Cs3SbO3S (space group P2_1/m, No. 11); ML-r2SCAN meta-GGA; density 4.4 g/cm³
Zr2Ta2Mg (space group I4mm); ML-r2SCAN meta-GGA; mean interband ε2 from 800 to 2500 nm 43
ZnNi2WO6 (space group R3, No. 146), neutral O vacancy defect; ML-r2SCAN meta-GGA; change of the net moment by a vacancy 0.00 μB
La2MgPd3Al4 (space group P-4m2, No. 115); ML-r2SCAN meta-GGA; permittivity at 633 nm (ε1) -7
ruthenium(0001) in contact with ζ-Fe2N-structured dimolybdenum carbide (110); ML-r²SCAN+rVV10; spacing 1.8 Å
Mn2CoIn (space group Imm2, No. 44); ML-r2SCAN meta-GGA; bulk over shear modulus 1.7
UB2C (space group R-3m); ML-r2SCAN meta-GGA; reflectance (650 nm) 49 %
Ca2Mg2In2PtO9 (space group C2/m, No. 12); ML-r2SCAN meta-GGA; highest polar longitudinal frequency 667 cm-1
KSbV2O8 (space group P-3, No. 147); ML-r²SCAN shifted to the HSE06 gap; refractive index at 589 nm 1.9
MgRhTiPt (space group F-43m); ML-r2SCAN meta-GGA; reflectance (650 nm) 47 %
ZrAg3BTe3S3 (space group P-421m); ML-r²SCAN+rVV10; distance to the next conduction band 0.2 eV
SrCa2WO6 (space group R3, No. 146), 300 K; ML-r²SCAN+U; median speed (heat carriers) 2.9 km/s
Na3HfWO5 (space group R3, No. 146); ML-r²SCAN+U; elastic constant (C13) 53 GPa
LaC2ClO6 (space group C2/c, No. 15), 300 K; ML-r2SCAN meta-GGA; median speed (heat carriers) 2.7 km/s
Ag3AsOSe3 (space group Cm); ML-r2SCAN meta-GGA; largest longitudinal e 0.7 C/m²
AgBi4O6F (space group C2, No. 5); ML-r2SCAN meta-GGA; total infrared intensity 10243 km/mol
CaY2Ag6 (space group P6/mmm, No. 191); ML-r2SCAN meta-GGA; transverse sound speed 1.6 km/s
Ni2TeS3 (space group P4/mmm, No. 123); ML-r²SCAN+rVV10; resistivity times mean free path along best axis 13 ×10⁻¹⁶ Ω m²
Be3Cu (space group Cmmm, No. 65); ML-r2SCAN meta-GGA; universal anisotropy index 1.5
Sr4Al3CrSiBO14 (space group P1, No. 1); ML-r²SCAN+U; gap slope with pressure 3 meV/GPa
CsLiBeBr4 (space group P21/m); ML-r²SCAN+rVV10 shifted to the HSE06 gap; efficiency of an ideal solar cell 0.5 μm thick by direct absorption 0 %
BaY2Ga7CuNi4 (space group P-4m2); ML-r2SCAN meta-GGA; elastic constant (C33) 117 GPa
La3ZnAlSe7 (space group P6_3, No. 173); ML-r²SCAN+rVV10 shifted to the HSE06 gap; refractive index at 589 nm (across c) 2.8
InScS6 (space group Pm, No. 6); ML-r²SCAN+rVV10; universal anisotropy index 2.4
InAlF4 (space group P4/mbm, No. 127); ML-r²SCAN+rVV10; volume 13 Å³/atom
Mn3AsN (space group P-4m2, No. 115); ML-r2SCAN meta-GGA; elastic constant (C12) 43 GPa
Y2Ag4Zn3 (space group Fmmm, No. 69); ML-r2SCAN meta-GGA; plasmonic quality −ε1/ε2 at 633 nm 0.7
Ag2PdP2O7 (space group C2/c, No. 15); ML-r2SCAN meta-GGA; highest phonon frequency 1172 cm-1
Sc3MgAlSe7 (space group P6_3, No. 173), 300 K; ML-r²SCAN+rVV10; median free path (heat carriers) 28 nm
C10H10N4 (space group Pmc2_1, No. 26); ML-r²SCAN+rVV10 shifted to the HSE06 gap; direct absorption at 589 nm 0 per μm
Ca12MgZn6 (space group Im-3); ML-r2SCAN meta-GGA; Young's modulus 31 GPa
TaCo3Ga2 (space group P4/mmm, No. 123); ML-r2SCAN meta-GGA; largest spin moment within a sphere 1.2 μB